Estimated by a model fitted to DFT

- SnO in P4/nmm, Co migration by the interstitial mechanism, tetragonal, charge +1: ML-HSE06 long-range migration barrier 0.61 eV
- SiC, +1 state of Na on the C site paired with a C vacancy, 4H: estimated r2SCAN energy barrier for diffusion (excluding formation) 4.63 eV
- bixbyite Sc2O3, Na_Sc-Nb_Sc pair: surrogate HSE06 (remark: shallow levels aren't counted) +2/0 thermodynamic level (from VBM) 0.6 eV
- ZnTe in F-43m, interstitially diffusing Ge with charge +2, zinc-blende: surrogate r2SCAN migration enthalpy 1.03 eV
- monoclinic HfO2, nearest-neighbour configuration of an interstitial O atom and one La atom in place of a host Hf atom: estimated HSE06 (remark: shallow levels aren't counted) transition level above valence band (0/-1) 1.26 eV
- rutile GeO2 in P42/mnm, interstitial Cr beside Hf at a Ge site: estimated HSE06 defect-pair binding energy for Hf_Ge(0) + Cr_i(+3) → Hf_Ge–Cr_i(+3) 0.19 eV
- MgO in Fm-3m, nearest-neighbor pair of sodium substituting for magnesium and calcium in place of one magnesium atom: estimated HSE06 complex binding energy with E_F at the conduction band's bottom -0.03 eV
- sphalerite-type CdTe, complex of C replacing a Te atom and a S atom occupying a Te site: ML-HSE06 (remark: shallow levels aren't counted) thermodynamic 0/-2 level above the valence band 0.52 eV
- α-Al2O3, Mo occupying one Al site paired with the Zr-on-Al substitution at nearest-neighbour distance: ML-estimated HSE06 (remark: shallow levels aren't counted) position of the +3/+2 level above the VBM 2.14 eV
- wurtzite AlN, Ag at an Al site next to a Mg atom occupying an Al site: ML-predicted HSE06 (remark: shallow levels aren't counted) position of the +1/0 level above the VBM 0.24 eV
- hafnon, HfSiO4, complex of substitutional Be on the Hf site and Sn substituting for Hf at nearest-neighbour separation: ML-HSE06 binding energy of the neutral pair 0.26 eV
- antiferrodistortive SrTiO3, nearest-neighbour configuration of the Sr vacancy and one Re atom in place of a host Ti atom: ML-HSE06 energy released by the reaction Re_Ti(+3) + v_Sr(-2) → Re_Ti–v_Sr(+1) 0.45 eV
- wurtzite GaN, extra Ga atom between lattice sites directly beside the W_Ga substitutional defect: ML-HSE06 binding energy in the neutral charge state 2.19 eV
- α-quartz SiO2 in P3221, Na_i-O_i complex: estimated HSE06 (remark: shallow levels aren't counted) transition level below conduction band (+1/0) 5.02 eV
- zinc-blende GaAs in F-43m, Sb_Ga-Sn_Ga complex: ML-HSE06 defect-pair binding energy for Sb_Ga(+2) + Sn_Ga(+1) + e⁻ → Sb_Ga–Sn_Ga(+2) -0.41 eV
- β-Ga2O3, Sb replacing a Ga atom paired with Ti in place of one Ga atom: ML-predicted HSE06 (remark: shallow levels aren't counted) +2/+1 thermodynamic level (from VBM) 3.08 eV
- anatase TiO2, substitutional boron on the titanium sublattice paired with a hydrogen atom at an interstitial site: surrogate HSE06 binding energy (positive if they attract) (B_Ti(-1) + H_i(+1) → B_Ti–H_i(0)) 0.72 eV
- gallium antimonide, diffusion of interstitial vanadium, charge state +2: ML-DFT-r2SCAN migration barrier 1.23 eV
- Cu2O in Pn-3m, B interstitial, q = +1, cuprite: estimated r2SCAN long-range migration barrier 1.08 eV
- zinc-blende GaP, 1NN complex of the F_i defect with the W_Ga substitutional defect: surrogate HSE06 neutral-state association energy 1.94 eV
- zinc-blende ZnS, Ga on Zn's site next to W on Zn's site: surrogate HSE06 (remark: shallow levels aren't counted) transition level above valence band (+2/+1) 1.65 eV
- cubic Y2O3, complex of Zr at a site normally held by Y and substitutional As on the O site at nearest-neighbour separation: ML-HSE06 binding energy (Fermi level at the conduction band's bottom) 0.6 eV
- CaF2 in Fm-3m, As(i), q = -1, fluorite-type: ML-predicted HSE06 activation energy for migration 0.68 eV
- 2H-WS2 in P63/mmc, Al on W's site next to O on S's site: ML-predicted HSE06 (remark: shallow levels aren't counted) -1/-2 level, VBM-referenced 0.62 eV
- zinc-blende BN, defect pair of a Be substitutional on B and interstitial vanadium: estimated DFT-HSE06 E_bind for neutral defects (energy cost of separating the pair) 5.89 eV
- germanium, vacancy-mediated vanadium diffusion on the germanium sublattice, q=+2: ML-r²SCAN migration barrier 1.37 eV
- cubic ZnSe, complex of Be substituting for Zn and a vacant Zn site: ML-predicted HSE06 binding energy (positive if they attract) (between neutral defects) 0.2 eV
- crystalline InGaZnO4, with Ga and Zn ordered in rows, single In atom replacing Zn as a nearest neighbour of the Zn-on-Ga substitution: estimated HSE06 pair binding energy at total charge +1 0.08 eV
- ZrO2 in P42/nmc, interstitial He diffusion, tetragonal, charge 0: ML-r2SCAN migration enthalpy 1.32 eV
- bixbyite In2O3, W_In bound to a nearest-neighbour In vacancy, q = -2: ML-HSE06 kinetic barrier to long-range diffusion 3.15 eV
- diamond cubic Si, complex of interstitial Na and interstitial Si: ML-predicted HSE06 complex binding energy, Na_i(+1) + Si_i(-1) → Na_i–Si_i(0) 1.01 eV
- wurtzite ZnO, S occupying one O site adjacent to substitutional Sr on the Zn site: surrogate HSE06 binding energy for E_F pinned at the valence band's top 0.34 eV